compound  symmetry  functional  in-plane (ab) hole effective mass [mₑ]
Rb₂RuCl₅F  I4mm, No. 107  ML-r²SCAN+rVV10  3.1
Rb₂ZnSiTe₄  I4̄2m, No. 121  ML-r²SCAN+rVV10  0.8
RbCdCl₂  P4₂/nmc, No. 137  ML-r²SCAN+rVV10  1.1
Ni3HfTe2F6  P-3m1  ML-r²SCAN+rVV10  0.9
V₂FeCo₂O₁₁  P6₃mc, No. 186  ML-r²SCAN+U  8
Fr₃K₃Mn₂SnF₁₂  I4mm, No. 107  ML-r2SCAN meta-GGA  6
BaSr₂SbN  P4mm, No. 99  ML-r²SCAN+rVV10  0.4
K₃EuSi₂O₇  P6₃/mmc, No. 194  ML-r2SCAN meta-GGA  9
Y2O2ICl  P4mm  ML-r²SCAN+rVV10  0.6
Cs₃PbSr₂Cl₉  P3̄m1, No. 164  ML-r²SCAN+U+rVV10  2.6
YCd₂InSe₆  R3, No. 146  ML-r2SCAN meta-GGA  1.4
BYO₂(CN₂)  P3m1, No. 156  ML-r2SCAN meta-GGA  3
CoCeF₆  R3̄, No. 148  ML-r²SCAN+U  23
Na₃GaF₆  R3̄, No. 148  ML-r2SCAN meta-GGA  27
Na4OsH6  R-3c  ML-r2SCAN meta-GGA  13
AcSnSbO₆  P3̄1c, No. 163  ML-r2SCAN meta-GGA  5